These calculated values have been blurred a little, so none is exact

We ran approximate HSE06 on one Y atom in place of a host Hf atom with N at a site normally held by O as its nearest neighbour in monoclinic HfO2 (remark: the host may rearrange around N_O–Y_Hf(+1)) and found that its ε(+1/-2) − E_V is 1.85 eV.